Neural-network predictions for known or invented materials (not calculations).

Calculations on tetragonal LiDyC2O6 (I-42d) with ML-DFT (r2SCAN) (remark: 4f levels left out) yield a predicted band gap of 5.76 eV.
With ML-DFT (r2SCAN), we obtain for a Pt3Bi electrode on a-SiO2 (remark: a learned potential made the glass; this method failed a lab check) an effective work function of 4.12 eV.
Calculations on trigonal Ge6As2P6Se3 (P31m) (carriers: electrons) with ML-HSE06 with spin-orbit coupling where it matters, over all directions yield a mean electron mass of 0.37 m_e.
Calculations on a ZrSiSe contact to single-layer PbI2 with ML-r2SCAN+rVV10 with HSE06 band edges (remark: this method failed a lab check) yield an electron barrier of 0.70 eV.
With ML-DFT-PBEsol, we obtain for tetragonal Ga6Ti10C (P4212) an energy of formation of -0.57 eV/atom.
With ML-r2SCAN+rVV10 on a learned potential's paths, we obtain for interstitial vanadium diffusion in monoclinic Ir2VTaSi2 (Pm) (path: the easiest) a migration barrier of 1.22 eV.
Calculations on tetragonal ZnCd4Be11O16 (I4/mmm) with ML-r2SCAN0 yield a predicted band gap of 4.71 eV.
Calculations on DyAlBr6 (P312) with ML-r2SCAN+rVV10 (remark: 4f levels left out) yield a predicted band gap of 3.88 eV.
Calculations on tetragonal K5Sb4H15O20 (I4/mcm) with ML-DFT (r2SCAN) yield an electronic permittivity by r2SCAN of 2.57.
With ML-r2SCAN+rVV10, we obtain for bilayer MnRuSe4 (remark: this method failed a lab check) a work of separation of 0.385 J/m².
With ML-r2SCAN+U, we obtain for monoclinic Cu4Zr3HfO12 (P21/c) a shear modulus of 86 GPa.
Calculations on rhombohedral Bi3CuS6 (R-3) with ML-DFT (r2SCAN) yield a plasma frequency of 1.55 eV.